# Surrogate-model predictions for possibly hypothetical materials (not first-principles results)

When rhombohedral Fe4 Mg1 O8 (R-3m, rhombohedral) is calculated with ML-r2SCAN+U, the energy of the next same-spin conduction band above the lowest conduction band is 0.16 eV.